β-MoTe₂ (001)/hexagonal Al₅C₃N (0001) contact by ML-r²SCAN+rVV10 with HSE06 band edges (remark: this method failed a lab check) => φBn 1.75 eV
face-centered cubic Au (111)/stannite-type Ag₂ZnSnS₄ (103) contact by ML-r²SCAN+rVV10 with HSE06 band edges (remark: this method failed a lab check) => φBn 0.57 eV
tetragonal Hf₃Te₂ (001)/hexagonal InN (0001)A contact by ML-r²SCAN+rVV10 with HSE06 band edges (remark: this method failed a lab check) => φBn -0.78 eV
cubic ZrN (100)/orthorhombic YF₃ (111) contact by ML-r²SCAN+rVV10 with HSE06 band edges (remark: this method failed a lab check) => φBn 2.36 eV
Pnma NiGe(101) on P21/c LaTaO4(011) by ML-r²SCAN+rVV10 with HSE06 band edges (remark: this method failed a lab check) => φBn 1.32 eV
Fm-3m Au(111) on Pmn21 Cu3PSe4(110) by ML-r²SCAN+rVV10 with HSE06 band edges (remark: this method failed a lab check) => φBn 0.55 eV
trigonal Ni₂In₃ (0001)/tetragonal BaTiO₃ (100) contact by ML-r²SCAN+rVV10 with HSE06 band edges (remark: this method failed a lab check) => φBn 0.13 eV
tetragonal Ta₂B (101)/chalcopyrite CuAlTe₂ (110) contact by ML-r²SCAN+rVV10 with HSE06 band edges (remark: this method failed a lab check) => φBn 1.26 eV